Estimated by a model fitted to DFT

When the Pt(111)/ZnTiO3(10−14) (ilmenite structure) interface is calculated with estimated r2SCAN+rVV10 (remark: this method failed a lab check: a work of adhesion's change between two substrates), the separation work is 1.19 J m-2.
When LaSn3(110) (Pm-3m) on a Pd(111) (Fm-3m) substrate is calculated with estimated r2SCAN+rVV10, the ideal work of separation (W_sep) is 2.96 J m-2.
We ran estimated r2SCAN+rVV10 on Nb5Se4(110) (I4/m) on an InGaO3(10-12) (P63/mmc) substrate (remark: this method failed a lab check: work of separation) and found that its ideal work of separation (W_sep) is 1.52 J m-2.
When ZrSi2(001) (Cmcm) on a SrMg2Sb2(10-11) (P-3m1) substrate is calculated with estimated r2SCAN+rVV10 (remark: this method failed a lab check: work of separation), the ideal work of separation (W_sep) is 0.92 J m-2.
When the Ba(110)/VB(101) (CrB structure) interface is calculated with estimated r2SCAN+rVV10 (remark: this method has passed no lab check, and failed one on pairs that react), the separation work is 2.1 J m-2.
When Fe(110) (Im-3m) on a Ti3AlC2(0001) (P63/mmc) substrate is calculated with estimated r2SCAN+rVV10, the ideal work of separation (W_sep) is 4.75 J m-2.
We ran estimated r2SCAN+rVV10 on Pmn21 WTe2(001) on Pm-3m Na3OCl(110) (remark: this method failed a lab check: work of separation) and found that its ideal work of separation (W_sep) is 0.42 J m-2.
When Pnnm Zr2Se(100) on Pm-3m VRh3(110) is calculated with estimated r2SCAN+rVV10, the ideal work of separation (W_sep) is 3.1 J m-2.
When the Ca(001)/TiB(210) (FeB structure) interface is calculated with estimated r2SCAN+rVV10 (remark: this method has passed no lab check, and failed one on pairs that react), the separation work is 2.04 J m-2.
When the Pt(111)/B-terminated ZrB2(0001) (aluminium diboride structure) interface is calculated with estimated r2SCAN+rVV10 (remark: this method has passed no lab check, and failed one on pairs that react), the separation work is 4.69 J m-2.
We ran estimated r2SCAN+rVV10 on Fdd2 Y3Ge5(010) on P-3m1 Ge2Sb2Te5(0001) (remark: this method failed a lab check: work of separation) and found that its ideal work of separation (W_sep) is 0.67 J m-2.
We ran estimated r2SCAN+rVV10 on TlSe(100) (I4/mcm) on a Na2Se(111) (Fm-3m) substrate and found that its ideal work of separation (W_sep) is 0.25 J m-2.
When Ca3BN3(110) (P4/mmm) on a SrCaSi(001) (Pnma) substrate is calculated with estimated r2SCAN+rVV10, the ideal work of separation (W_sep) is 1.31 J m-2.
We ran estimated r2SCAN+rVV10 on TiSi2(010) (Fddd) on a Zr2N2S(0001) (P63/mmc) substrate (remark: this method failed a lab check: work of separation) and found that its ideal work of separation (W_sep) is 1.67 J m-2.
We ran estimated r2SCAN+rVV10 on ErSb(100) (Fm-3m) on a Fe3O4(100) (Fd-3m) substrate and found that its ideal work of separation (W_sep) is 2.02 J m-2.
When Cu2CdSiTe4(110) (I-42m) on an AlInAs2(100) (P-4m2) [zincblende (110)] substrate is calculated with estimated r2SCAN+rVV10, the ideal work of separation (W_sep) is 0.8 J m-2.
When Im-3m Nb(111) on Fd-3m LuRh2(111) is calculated with estimated r2SCAN+rVV10, the ideal work of separation (W_sep) is 4.59 J m-2.
When BaMg2Bi2(0001) (P-3m1) on a Cr2O3(0001) (R-3c) substrate is calculated with estimated r2SCAN+rVV10, the ideal work of separation (W_sep) is 2.51 J m-2.
When BN(110) (F-43m) on a CdTe(110) (F-43m) substrate is calculated with estimated r2SCAN+rVV10, the ideal work of separation (W_sep) is 0.3 J m-2.
When Im-3m Mo(100) on I41/amd Mo2N(101) is calculated with estimated r2SCAN+rVV10, the ideal work of separation (W_sep) is 5.46 J m-2.
We ran estimated r2SCAN+rVV10 on I4/mmm WSi2(001) on Fm-3m NiSi2(111) and found that its ideal work of separation (W_sep) is 2.64 J m-2.
When Ru5Si3(010) (Pbam) on a SrCu2O2(100) (I41/amd) substrate is calculated with estimated r2SCAN+rVV10 (remark: this method failed a lab check: work of separation), the ideal work of separation (W_sep) is 1.89 J m-2.
We ran estimated r2SCAN+rVV10 on SrNbO3(010) (Pnma) on a NbIr3(100) (Pm-3m) substrate and found that its ideal work of separation (W_sep) is 4.14 J m-2.
When Li(110) on BaO(110) (rock salt structure) is calculated with estimated r2SCAN+rVV10 (remark: this method failed a lab check: a work of adhesion's change between two substrates), the separation work is 1.22 J m-2.